Approximate values: calculated results with some random noise added.

In approximate r2SCAN (Ansatz, relaxing), the segregation energy per point defect associated with a Σ13(510) Mo grain boundary with S at interstitial site 1 and S substituted at the tight site is about -2.55 eV.
Checked the approximate r²SCAN migration barrier height along [0 0 1] for Zr migration by the interstitial mechanism in GeO2 (P3121, α-quartz, charge +4) and got about 1.01 eV.
The entry for a Ga-site vacancy neighboring a C-on-Ga substitution in wurtzite GaN records the approximate r²SCAN complex binding energy for C_Ga^{+1} + V_Ga^{0} → (C_Ga-V_Ga)^{+1} (positive if bound) as 1.38 eV.
The approximate r²SCAN value of the vacancy formation energy for Ge migration by the vacancy mechanism in Ru (P63/mmc, hcp, on Ru's site, paired with a vacancy of Ru) is 2.77 eV.
Our approximate HSE estimate of the charge-state transition level (+1/0) referenced to the VBM for a Sc-on-Si substitution neighboring a Cl-on-C substitution in 4H-SiC is about 2.3 eV.
For migration of the Ca_Al–V_Al pair in θ-Al2O3 (charge state -4) (remark: r2SCAN's barrier changed by +0.33 eV from the smaller supercell to the larger, so it may not be converged in the cell's size), the highest TS energy among impurity hops at the approximate r²SCAN level of theory is 2.2 eV.
Method: approximate HSE06 + SOC; property: ΔEv (Zn0.875Mg0.125Se0.625Te0.375 relative to ZnS0.3125Te0.6875); structure: the interface of Zn0.875Mg0.125Se0.625Te0.375 with ZnS0.3125Te0.6875, pseudomorphic on InP(001); value: -0.44 eV.
What does approximate HSE give for the segregation energy from bulk Si0.75Ge0.25 of the Si-on-Si0.75Ge0.25(001) heterojunction with C incorporated on an interfacial Ge or Si lattice site (areal density 1.66 × 10¹⁴ cm⁻²) (remark: the alloy is an ordered stand-in)? -0.15 eV.
The segregation energy per point defect obtained with approximate r2SCAN (Ansatz, relaxing) for the B-doped Ir Σ3(111) grain boundary (interstitial site 1) is about -0.48 eV.
For O on N's site next to a vacancy of Si in β-Si3N4 (P63/m) (remark: the host may rearrange around O_N–v_Si(-1); O_N–v_Si can rearrange into a lower defect; v_Si can rearrange into a lower defect), the approximate r²SCAN complex binding energy for O_N^{+1} + V_Si^{-2} → (O_N-V_Si)^{-1} (positive if bound) is about 3.43 eV.
